These calculated values have been blurred a little, so none is exact

Task: estimate the approximate DFT-HSE06 result for an O vacancy next to substitutional Ge on the Ga site (VO–GeGa) in β-Ga2O3 (remark: Ge_Ga–v_O(+3) has rearranged away from the named sites).
Answer: association energy (Ge_Ga^{+1} + V_O^{+2} -> (Ge_Ga–V_O)^{+3}, > 0 is attractive) -0.59 eV

Q: What does approximate DFT-HSE06 give for substitutional Y on the Hf site next to substitutional La on the Hf site (YHf–LaHf) in HfO2 (hafnium oxide) (space group Pca21) (remark: the host may rearrange around La_Hf–Y_Hf(+2); the host may rearrange around La_Hf(+1); the host may rearrange around Y_Hf(+1))?
A: The association energy (La_Hf^{+1} + Y_Hf^{+1} -> (La_Hf–Y_Hf)^{+2}, > 0 is attractive) is 0.62 eV.

Task: estimate the approximate DFT-HSE06 result for N on O's site next to N on O's site in InGaZnO4 (space group P2/m) (an ordered alloy) (remark: N_O–N_O(+3) may not be converged).
Answer: association energy (Fermi level in the middle of the gap, > 0 is attractive) 1.61 eV

Q: What does approximate DFT-HSE06 give for N on As's site next to Sn on Ga's site in zinc-blende GaAs (space group F-43m)?
A: The association energy (N_As^{0} + Sn_Ga^{+1} -> (N_As–Sn_Ga)^{+1}, > 0 is attractive) is -0.48 eV.